Sc₆YNi₂ [P6̄2m, #189]; ML-r2SCAN meta-GGA; plasma frequency ωp: 2.1 eV
Cd₅O₄(OH)₂ [P3̄m1, #164], (101̄0) slab; ML-r2SCAN+rVV10; γ_surf: 1.1 J/m^2
cubic NaCl(100)/cubic Li₂S(111) junction; ML-r2SCAN+rVV10 with HSE06 band edges; valence band offset ΔEv (positive if lower in Li₂S): -2.4 eV
NiOsF₆ [R3̄, #148]; ML-r2SCAN+U; hole effective mass: 12 mₑ